Rough figures, taken from calculations and perturbed at random.

Here the metastable transition level above valence band (+7/+6) for S on O's site next to interstitial Ga in β-Ga2O3 (C2/m) (remark: S_O–Ga_i(+7) may not be converged) is given by approximate r2SCAN meta-GGA as about -0.1 eV.
The approximate HSE06 hybrid DFT number for the metastable transition level above valence band (+1/0) of the vacancy-fluorine pair (VTi–FO) in anatase TiO2 (I41/amd) (remark: the host may rearrange around F_O–v_Ti(+1); the host may rearrange around F_O–v_Ti(0)) is about 2.24 eV.
We consider the vacancy-vacancy pair (VO–VHf) in ordered Hf0.5Zr0.5O2 (Pc, an ordered alloy) (remark: v_Hf–v_O(-6) may not be converged), for which the approximate r2SCAN meta-GGA metastable transition level above valence band (-5/-6) is about 4.6 eV.
Within approximate HSE06 hybrid DFT, the metastable transition level above valence band (0/-1) for Hf on In's site next to a vacancy of In in InGaZnO4 (P2/m, an ordered alloy) (remark: Hf_In–v_In can rearrange into a lower defect) comes to about 1.0 eV.
The metastable transition level above valence band (+2/+1) obtained with approximate HSE06 hybrid DFT for O on N's site next to Si on N's site in beta-Si3N4 (P63/m) is 2.83 eV.
In the case of hafnium substituting for lanthanum (HfLa) in hexagonal La2O3 (remark: a level of Hf_La(0) may be missing), the metastable transition level above valence band (+1/0) from approximate HSE06 hybrid DFT is 4.85 eV.
If approximate r2SCAN meta-GGA is used for the oxygen-boron pair (O_i–B_C) in 4H-SiC, the resulting metastable transition level above valence band (0/-1) is about 1.43 eV.
Approximate r2SCAN meta-GGA | In on Hf's site next to Mg on Hf's site in monoclinic HfO2 (P21/c) | metastable transition level above valence band (-2/-3) | 0.3 eV
Question: For the vacancy-sulfur pair (VGa–SO) in β-Ga2O3 (remark: S_O–v_Ga can rearrange into a lower defect), what is the metastable transition level above valence band (+2/+1) in approximate r2SCAN meta-GGA? Answer: about 2.02 eV.
System: F on O's site next to N on O's site in cubic Y2O3 (Ia-3); functional: approximate PBE0; metastable transition level above valence band (0/-1): 5.96 eV.
Here the metastable transition level above valence band (0/-1) for Hf on Al's site next to a vacancy of Al in rhombohedral LaAlO3 (R-3c) is given by approximate HSE06 hybrid DFT as 0.7 eV.
Here the metastable transition level above valence band (+8/+7) for C on O's site next to S on O's site in monoclinic HfO2 (P21/c) (remark: the host may rearrange around C_O–S_O(+8); C_O–S_O(+8) may not be converged; a level of C_O–S_O may be missing) is given by approximate r2SCAN meta-GGA as 0.6 eV.
Going by approximate r2SCAN meta-GGA, the metastable transition level above valence band (-2/-3) for the magnesium-magnesium pair (MgTi–MgTi) in rutile (TiO2) (remark: sensitive to the host's soft mode) should be -0.5 eV.
At the approximate PBE0 level, the metastable transition level above valence band (-1/-2) for the strontium-tin pair (SrHf–SnHf) in baddeleyite-type HfO2 is about 1.6 eV.
Here the metastable transition level above valence band (0/-1) for the hydrogen interstitial (H_i) in zinc-blende Si0.5Ge0.5 (an ordered alloy) is given by approximate HSE06 hybrid DFT as about 0.29 eV.
As for Al on Zr's site next to Y on Hf's site in HfZrO4 (Pc, an ordered alloy), the metastable transition level above valence band (0/-1) with approximate HSE06 hybrid DFT comes out at about 2.12 eV.
The approximate r2SCAN meta-GGA value of the metastable transition level above valence band (-1/-2) for the hydrogen-hydrogen pair (H_i–H_i) in cubic Sc2O3 (Ia-3) is 2.59 eV.
